Surrogate-model predictions

Task: estimate the surrogate r²SCAN+rVV10 result for Pnma Cr3C2(001) on P-43m Cu3TaS4(100) (remark: this method failed a lab check: work of separation).
Answer: work of separation 1.76 J m⁻²

Q: What does surrogate r²SCAN+rVV10 give for the Ti$_{2}$AlC(0001)/LiGa(110) interface?
A: The work of separation is 3.05 J m⁻².